Estimates for ideal, clean interfaces

Calculations on cubic PrHg(100) on top of tetragonal ZnAl2Te4(100) with estimated r2SCAN+rVV10 (remark: this method failed a lab check: work of separation) yield a W_sep of 1.71 J/m^2.
With estimated r2SCAN+rVV10, we obtain for I4/mmm TiAl3(001) on Pna21 CdP2(110) (remark: this method failed a lab check: work of separation) a W_sep of 1.91 J/m^2.